According to ML-r2SCAN+rVV10, Y(0001) deposited on LaAlO3(10−10) (remark: this method failed a lab check) has a W_sep of 1.82 J/m2.

According to ML-r2SCAN+rVV10 with HSE06 band edges, SnSe(010) [Cmcm] on BaB2Se6(001) [Cmce] has a valence band offset ΔEv (positive if lower in BaB2Se6) of 1.66 eV.

At the ML-r2SCAN meta-GGA level, a stack with a mixed oxide of lutetium (50%) and scandium (50%) between amorphous SiO2 and amorphous HfO2 (remark: a learned potential made the glass; this method failed a lab check; the HfO2 is largely crystalline) shows a Vth shift of -0.188 V.

According to ML-r2SCAN+rVV10 with HSE06 band edges, Pm-3m Ba3SnO(100) on R-3m Sr2NI(10-14) (remark: this method failed a lab check) has an electron Schottky barrier of 1.01 eV.

At the ML-r2SCAN meta-GGA level, tetragonal BaPd2InSi (space group P4/nmm, tetragonal) shows a plasma frequency ωp of 4.43 eV.

At the ML-r2SCAN+rVV10 with HSE06 band edges level, IrF3(10-14) [R-3c] on BiO2(100) [C2/c] shows a valence band offset ΔEv (positive if lower in BiO2) of 1.02 eV.

At the ML model of the study of a defect (r2SCAN, against HSE06's band edges) level, the In interstitial in triclinic Ag3Cu3P2S8 (space group P1, triclinic) (remark: further charges may be stable) shows a defect formation energy E_f (EF at midgap, most favorable chemical potentials) of 3.42 eV.

According to ML-r2SCAN+rVV10, Si(110) [Fd-3m]/PdCoO2(01-12) [R-3m] (remark: this method failed a lab check) has a W_sep of 2.47 J/m2.

According to ML-r2SCAN meta-GGA, orthorhombic TiV14Mo (space group Cmmm, orthorhombic) has a plasma frequency ωp of 4.92 eV.

At the ML-r2SCAN meta-GGA level, a neutral N vacancy in Nb3N2 (space group C2/m) (N-rich) shows an energy of formation of 2.54 eV.

At the ML-r2SCAN+rVV10 level, the (001) surface of monoclinic Y2S2O9 (space group C2, monoclinic) (from the bulk band edges) shows an ionization potential (IP) of 7.88 eV.

According to ML-r2SCAN meta-GGA, rhombohedral Mg3Al6Ni5Pd15 (space group R-3m, rhombohedral) has a predicted E_gap of 0.00 eV.

According to ML-r2SCAN+U and HSE06, tetragonal Fr2V5O13 (space group I4mm, tetragonal) has a static dielectric constant of 7.5.

At the ML model of a learned potential level, melt-quenched amorphous arsenic-antimony-selenium (39 at.% As, 11 at.% Sb and 50 at.% Se) shows a mass density of 4.51 g/cm³.

At the ML-r2SCAN with HSE06 band edges level, Be-site Ga in monoclinic Be2Ge2As3P (space group C2, monoclinic) (under the most favorable growth conditions for the defect) (remark: further charges may be stable) shows an energy of defect formation with the Fermi level at the gap centre of 0.49 eV.

According to ML-r2SCAN meta-GGA, triclinic Lu6Al9AgO24 (space group P1, triclinic) has a ΔEf of -3.30 eV per atom.

According to ML-r2SCAN+rVV10, 2L-Na2Pt(OH)6 (remark: this method failed a lab check) has a work of separation W_sep of 0.620 J/m2.

According to ML-r2SCAN meta-GGA, a neutral N vacancy defect in cubic Zr7Sc2N9 (space group Fm-3m, cubic) (N-rich) has an energy of formation of 3.45 eV.

According to ML-r2SCAN meta-GGA, Pt solute in W at 850 K has a GB segregation free energy of -1.71 eV.

At the ML-r2SCAN meta-GGA level, HfPt3 on Ge(111) shows an interfacial energy γ of 0.93 J/m2.

At the ML-r2SCAN+U on a learned potential's paths level, Rh migration by the vacancy mechanism in Cr2Fe3Rh3O12 (space group Pc) (charge: 2, path: the easiest) shows an activation barrier for hopping of 2.62 eV.

At the ML-r2SCAN meta-GGA level, the (01-12) surface of trigonal Sr3MgNb2O9 (space group P-3m1, trigonal) (from the bulk band edges) shows an ionization potential (IP) of 5.90 eV.

At the ML-HSE06 hybrid DFT level, triclinic BeMn2O2F6 (space group P1, triclinic) shows an electronic part of the relative permittivity (εel) of 2.89.

At the ML-HSE06 hybrid DFT level, melt-quenched amorphous Si17.2La13.5Al10.2O37.2N21.9 (remark: a learned potential made the glass) shows a predicted electronic gap counting tail states of 4.05 eV.

According to ML-r2SCAN+rVV10, tetragonal CsKCl2 (space group P4/mmm, tetragonal) has a bulk modulus B0 of 19.4 GPa.

According to ML-r2SCAN with HSE06 band edges, Lu on Si(110) (remark: this method failed a lab check) has an electron Schottky barrier of 0.35 eV.

According to ML-r2SCAN+rVV10, melt-quenched amorphous silicon-tellurium (17 at.% Si and 83 at.% Te) (remark: a learned potential made the glass) has a tensile modulus of 17.2 GPa.

At the ML-r2SCAN+rVV10 level, hexagonal CsAlCl4 (space group P63mc, hexagonal) shows a ΔEf of -2.11 eV per atom.

At the ML-r2SCAN, quasi-harmonic to first order level, orthorhombic YHf2Mg (space group Cmcm, orthorhombic) shows an average linear CTE at 300 K (r2SCAN) of 9.7 ×10⁻⁶ K⁻¹.

At the ML-RPBE level, the (10-14) surface of rhombohedral Pd3S2 (space group R32, rhombohedral) shows a γ_surf of 0.36 J/m2.

At the ML-r2SCAN meta-GGA level, Rh2TiIn (space group C2/m) shows a bulk modulus B0 of 188 GPa.

At the ML-r2SCAN meta-GGA level, CuGa2 on InGaP2(110) shows an interfacial energy γ of 0.64 J/m2.